formula	symmetry	theory	F_vib(50 K) [meV/atom]
KLaFe(CN)6	P-31c, #163	ML-DFT-r2SCAN	101
Pr(SO4)I	P21/c, #14	ML-DFT-r2SCAN	75
LaPrAg2Au2O12	Cmc21, #36	ML-DFT-r2SCAN	62
ScTaP	Pnma, #62	ML-DFT-r2SCAN	42
Pb6CuPt2O12	C2/m, #12	ML-DFT-r2SCAN	51
HfTa(PO4)3	R3c	ML-DFT-r2SCAN	93
LiPtRhTe4	Imma, #74	ML-DFT-r2SCAN	27
Y9HgTaWMo4O32	P2, #3	ML-DFT-r2SCAN	66
Hf(TeO4)(OH)2	Pnma	ML-DFT-r2SCAN	119
Sr2MgSbO6	P21/c, #14	ML-DFT-r2SCAN	55
Mg2CaF6	Pnnm	ML-DFT-r2SCAN	55
Sr3Ga2Ge4O14	P321, #150	ML-DFT-r2SCAN	69
Ca6TmLu2V3O18	P-1, #2	ML-DFT-r2SCAN	63
Er15Hf2ZrSb7	C2/m, #12	ML-DFT-r2SCAN	18
IrP3	P-1, #2	ML-DFT-r2SCAN	59
Cs2SeCl6	Fm-3m	ML-r2SCAN+rVV10	24